{"compound": "C2/c PrNbO4(22-1) on Fd-3m Si(111), fit 2", "method": "ML-r2SCAN+rVV10 with HSE06 band edges", "remark": "4f levels left out", "valence band offset ΔEv (positive if lower in Si) [eV]": -3.91}
{"compound": "P63/mmc BN(0001) on Pnma CaTiO3(010), fit 4", "method": "ML-r2SCAN+rVV10 with HSE06 band edges", "valence band offset ΔEv (positive if lower in CaTiO3) [eV]": 0.52}
{"compound": "CaCO3 (10-14) on Rb2TeCl6 (100)", "method": "ML-r2SCAN+rVV10 with HSE06 band edges", "valence band offset ΔEv (positive if lower in Rb2TeCl6) [eV]": -0.83}
{"compound": "P-4m2 Si3Ge(110) [diamond structure (100)] on P-31m CaSb2O6(10-12)", "method": "ML-r2SCAN+rVV10 with HSE06 band edges", "valence band offset ΔEv (positive if lower in CaSb2O6) [eV]": 4.13}
{"compound": "BeTe (110) on Ge (100), fit 2", "method": "ML-r2SCAN+rVV10 with HSE06 band edges", "valence band offset ΔEv (positive if lower in Ge) [eV]": -1.00}
{"compound": "CrCl3 (0001) on Cu2O (110)", "method": "ML-r2SCAN+rVV10 with HSE06 band edges", "valence band offset ΔEv (positive if lower in Cu2O) [eV]": -2.29}
{"compound": "P21/c XeF4(10-2) on Fm-3m SrO(100), fit 2", "method": "ML-r2SCAN+rVV10 with HSE06 band edges", "valence band offset ΔEv (positive if lower in SrO) [eV]": -2.38}
{"compound": "TeO3 (01-12) on AlAs (110)", "method": "ML-r2SCAN+rVV10 with HSE06 band edges", "valence band offset ΔEv (positive if lower in AlAs) [eV]": -2.39}